amorphous zinc tin gallium oxide (Sn/(Zn+Sn+Ga) = 0.22, Ga/(Zn+Sn+Ga) = 0.05); ML-r2SCAN+rVV10 (remark: a learned potential made the glass); Young's modulus: 105 GPa
a-LuBaON (28.7 at.% Lu, 18.4 at.% Ba, 36 at.% O and 16.9 at.% N); ML-r2SCAN+rVV10 (remark: a learned potential made the glass); Young's modulus: 67 GPa